Surrogate-model predictions

Formula & Functional & Remark & W_sep [J/m2] \\
\hline
Co(0001) (P63/mmc) with a FeSn(20-21) (P6/mmm) overlayer & estimated r2SCAN+rVV10 & - & 3.06 \\
AlPO4(10-10) (P3121) with an Y3GaO6(110) (Cmc21) overlayer & estimated r2SCAN+rVV10 & - & 1.49 \\
CdGeAs2(100) (I-42d) with an Au(110) (Fm-3m) overlayer & estimated r2SCAN+rVV10 & this method failed a lab check: work of separation & 1.61 \\
AlInN2(100) (Pmc21) [wurtzite (11-20)] with a Pt(110) (Fm-3m) overlayer & estimated r2SCAN+rVV10 & this method failed a lab check: work of separation & 2.8 \\
YSi2(10-11) (P6/mmm) with a CoB(001) (Pnma) overlayer & estimated r2SCAN+rVV10 & - & 3.5 \\
YTaO4(001) (P2/c) with a Mg(0001) (P63/mmc) overlayer & estimated r2SCAN+rVV10 & this method failed a lab check: work of separation & 0.86 \\
Ba5Sb4(100) (Cmce) with a Zr2Si(001) (I4/mcm) overlayer & estimated r2SCAN+rVV10 & this method failed a lab check: work of separation & 2 \\
TiRu(110) (Pm-3m) with a V8N(100) (P42/mnm) overlayer & estimated r2SCAN+rVV10 & - & 5.91 \\
ScNi2(100) (Fd-3m) with a FeNi3(110) (Pm-3m) overlayer & estimated r2SCAN+rVV10 & - & 4.35 \\
AlAs(110) (F-43m) with an YScO3(001) (Pnma) overlayer & estimated r2SCAN+rVV10 & - & 2.04 \\
Fm-3m SrF2(111) on R-3m Ba3P2O8(0001) & estimated r2SCAN+rVV10 & - & 0.34 \\
LaOF(001) (P4/nmm) with a CsPbBr3(010) (Pnma) overlayer & estimated r2SCAN+rVV10 & - & 0.72 \\